In place of calculations or measurements, all entries below give a machine-learned model's estimate of what the named method would yield. Some random noise has been added.

The short answer is that the surrogate HSE binding energy of the complex (neutral defects, > 0 is attractive) for the complex formed by a Fe interstitial defect and a Zr interstitial defect (Feᵢ–Zrᵢ) in wurtzite aluminium nitride is 1.2 eV.
The surrogate HSE number for the binding energy (positive if they attract) (between neutral defects) of As on In's site next to H on P's site in zinc-blende InP (F-43m) is 2.1 eV.
In this work, the association energy (isolated defects minus complex) for neutral defects for the As_Si-Al_i associate in beta-trisilicon tetranitride at the surrogate HSE level is 3.9 eV.
The short answer is that the surrogate HSE pair binding energy (positive means attraction) for neutral pair from neutral constituents for a pair made of P at the O position and vanadium at the Hf position in HfO₂ (Pca2₁) is 4.07 eV.
